# ML estimates for real and hypothetical materials

Calculations on Cu2(OH)3Cl [P21/m] (at 300 K) with ML-r²SCAN+rVV10 yield an isotopically pure lattice thermal conductivity of 5 W/(m K). With ML-r²SCAN, we obtain for BaO10Si4Sr [Pnma] (at 300 K) an isotopically pure lattice thermal conductivity of 1.6 W/(m K). With ML-r²SCAN, we obtain for Sr2ScFeO5 [Ima2] (at 300 K) an isotopically pure lattice thermal conductivity of 2.5 W/(m K). With ML-r²SCAN, we obtain for BBaBiO4 [Pnma] (at 300 K) an isotopically pure lattice thermal conductivity of 2.3 W/(m K). With ML-r²SCAN, we obtain for Ac3CuSe7Si [P6_3] (at 300 K) an isotopically pure lattice thermal conductivity of 1.6 W/(m K). Calculations on S6Sc2Se3Y4 [Imm2] (temperature: 300) with ML-r²SCAN yield a mean lattice thermal conductivity with one isotope of each element at 300 K by the Boltzmann equation in r2SCAN of 5 W/(m K). With ML-r²SCAN, we obtain for ordered Cd0.5Zn0.5S [Cm] (at 300 K) an isotopically pure lattice thermal conductivity of 10 W/(m K). Calculations on AgO4RhTi [P2] (temperature: 300) with ML-r²SCAN yield a mean lattice thermal conductivity with one isotope of each element at 300 K by the Boltzmann equation in r2SCAN of 5 W/(m K). Calculations on ZnPtF6 [P-31c] (at 300 K) with ML-r²SCAN yield an isotopically pure lattice thermal conductivity of 5 W/(m K). With ML-r²SCAN, we obtain for LaS3Sc [Pnma] (at 300 K) an isotopically pure lattice thermal conductivity of 2.5 W/(m K). With ML-r²SCAN, we obtain for Ag3Br7Pd [Cm] (at 300 K) an isotopically pure lattice thermal conductivity of 0.4 W/(m K). Calculations on Ba6O8Zr [Fm-3m] (at 300 K) with ML-r²SCAN yield an isotopically pure lattice thermal conductivity of 1.8 W/(m K). With ML-r²SCAN, we obtain for C2NiSr [Pa-3] (at 300 K) an isotopically pure lattice thermal conductivity of 8 W/(m K). With ML-r²SCAN+rVV10, we obtain for MoN5STi2Y2 [P312] a mean lattice thermal conductivity with one isotope of each element at 300 K by the Boltzmann equation in r2SCAN of 9 W/(m K). With ML-r²SCAN, we obtain for K3Sm(BO3)2 [Pnma] (at 300 K) an isotopically pure lattice thermal conductivity of 0.9 W/(m K). With ML-r²SCAN, we obtain for Na2O3Pb [Cmc2_1] (at 300 K) an isotopically pure lattice thermal conductivity of 4 W/(m K).